Machine-learning estimates, not calculations

Q: What does ML-HSE06 give for the Mo-As pair (Mo_Ga–As_O) in monoclinic Ga2O3?
A: The binding energy ((As_O-Mo_Ga)••••••• from As_O•••• + Mo_Ga•••, > 0 is attractive) is -2.53 eV.

Task: estimate the estimated HSE06 result for B on C's site next to interstitial Ni in 3C-SiC [F-43m].
Answer: binding energy (n-type limit, EF = Ec, > 0 is attractive) 0.45 eV